Estimated by a model fitted to DFT

1. cubic calcium difluoride (Fm-3m, cubic), Sr_Ca–Te_F center: ML-predicted HSE06 binding energy Eb for (Sr_Ca–Te_F)^0 from Sr_Ca^0 + Te_F^0 (positive = bound) 0.43 eV